Crystal & Symmetry & System & Method & Remark & (+1/0) level relative to the valence band maximum [eV] \\
\hline
GaAl₇O₁₂ & R-3 & Si dopant on a Ga site (Si_Ga) & ML-hybrid DFT (HSE06) & further charges may be stable & 6.80 \\
GaIn₂N₃ & Cc & N antisite on the Ga site (N_Ga) & ML-hybrid DFT (HSE06) & further charges may be stable & 1.15 \\
InGeO₃ & P-31m & Cl dopant on an O site (Cl_O) & ML-DD-RSH-CAM & further charges may be stable & 3.88 \\
ThNI & P4/nmm & Au atom occupying a N lattice site & ML-r2SCAN+rVV10 with HSE06 band edges & further charges may be stable & 1.63 \\
CdC₄N₂H₄Cl₂ & C2/m & vacant Cd site (Va_Cd) & ML-r2SCAN+rVV10 with HSE06 band edges & further charges may be stable & 1.03 \\
barium bromate (Ba(BrO₃)₂) & C2/c & Se dopant on a Br site (Se_Br) & ML-hybrid DFT (HSE06) & further charges may be stable & 1.83 \\
Y₂NF₃ & P2/c & vacant F site (Va_F) & ML-r2SCAN with HSE06 band edges & further charges may be stable & 2.89 \\
KTlRuF₆ & I-4m2 & Ba dopant on a K site (Ba_K) & ML-hybrid DFT (HSE06) & further charges may be stable & 2.22 \\
SrMgF4 & Cmc21 & Sc on Mg's site & ML-r2SCAN with HSE06 band edges & further charges may be stable & 8.22 \\
SrBe₂N₂ & I4/mcm & C dopant on a N site (C_N) & ML-hybrid DFT (HSE06) & further charges may be stable & 0.69 \\
Y₂Hf₃N₆ & Amm2 & Hf self-interstitial (Hfᵢ) & ML-hybrid DFT (HSE06) & further charges may be stable & 1.37 \\
Ca2GeO4 & Pnma & Cl on O's site & ML-r2SCAN with HSE06 band edges & further charges may be stable & 4.12 \\
Ba₄Sn₃O₁₀ & I4/mmm & La dopant on a Ba site (La_Ba) & ML-hybrid DFT (HSE06) & further charges may be stable & 3.17 \\
MnSbO₃ & Pnma & Se dopant on an O site (Se_O) & ML-hybrid DFT (HSE06) & further charges may be stable & 0.48 \\
radium zirconium oxide (RaZrO$_{3}$) & R$\bar{3}$c & Dy atom occupying a Ra lattice site & ML-hybrid DFT (HSE06) & further charges may be stable; 4f levels left out & 4.61 \\
Ti(TeO₃)₂ & R3c & Nb dopant on a Ti site (Nb_Ti) & ML-hybrid DFT (HSE06) & further charges may be stable & 3.36 \\
TlOLi·3H₂O & P2₁/c & Tl self-interstitial (Tlᵢ) & ML-hybrid DFT (HSE06) & further charges may be stable & 3.66 \\
P2TeS6 & R3 & Br on S's site & ML-r2SCAN+rVV10 with HSE06 band edges & further charges may be stable & 1.14 \\
BiCuCl₂F₂ & C2/c & S dopant on a Cl site (S_Cl) & ML-r2SCAN with HSE06 band edges & further charges may be stable & 0.43 \\
Sr6Sb2AsN & P21/c & Sb on As's site & ML-DD-RSH-CAM & further charges may be stable & 0.14 \\
HgCd₂Te₃ & Cmc2₁ & In dopant on a Cd site (In_Cd) & ML-hybrid DFT (HSE06) & further charges may be stable & 1.06 \\
Ba₃Sr₄O₇ & Immm & Er dopant on a Sr site (Er_Sr) & ML-r2SCAN with HSE06 band edges & further charges may be stable; 4f levels left out & 3.85 \\
AgGaTeSe & Cc & Tb on Ag's site & ML-hybrid DFT (HSE06) & further charges may be stable; 4f levels left out & 1.20 \\
Ba4PtS3 & Cmcm & interstitial S & ML-hybrid DFT (HSE06) & further charges may be stable & 0.10 \\